Estimates, from a fitted model

Columns: ML-estimated fundamental gap [eV]; ML-estimated polycrystalline shear modulus [GPa]; ML-estimated highest phonon frequency [cm⁻¹]
Ho2HfSe5, 0.81 38.0 230
S$_{3}$Au$_{2}$, 1.29 14.3 410
CeLa$_{4}$O$_{8}$, 3.55 51 590
Ag$_{2}$MoP$_{4}$O$_{14}$, 2.64 25.2 1300
Bi$_{5}$Br$_{3}$O$_{6}$, 2.70 23.7 540
ONbN2, 1.77 87 1000
Zr2InGaAg2Se8, 1.29 19.0 270
Rb$_{5.7}$Cs$_{0.3}$Se$_{5}$PCl, 2.57 6.9 410
HgNa$_{2}$Si$_{2}$S$_{6}$, 2.92 12.4 600
Sb$_{2}$Te$_{0.03}$S$_{2.97}$ (F$\bar{4}$3m, no. 216), 1.62 15.3 330
DyCoS2O, 0.91 46.2 540
Al$_{5}$CaCsO$_{9}$, 6.34 47.7 950
LaSe3 (Cmcm), 1.04 26.2 230
PbTl$_{4}$Cl$_{6}$, 3.25 8.4 160
LaN$_{5}$Ge$_{3}$, 3.14 78 890
CsTbCd$_{0.75}$Zn$_{0.25}$S$_{3}$, 3.11 18.0 330
Zn$_{5}$Ga$_{4}$Se$_{10}$, 2.37 23.0 290
AlLaCaS$_{4}$, 3.49 27.8 450
Zn$_{0.94}$Ni$_{0.06}$O, 3.30 44.4 580
Cs$_{0.05}$Rb$_{0.95}$Fe$_{2}$S$_{3}$ (Cmcm, no. 63), 0.82 12.9 420
SrNa$_{2}$Ge$_{0.3}$Sn$_{0.7}$Se$_{4}$, 2.38 13.7 270
MoSr$_{3}$O$_{6}$, 2.84 52 780
MgBa$_{2}$As$_{2}$, 1.18 20.9 250
Ca3ZnB5O10(PO4), 6.50 43.5 1500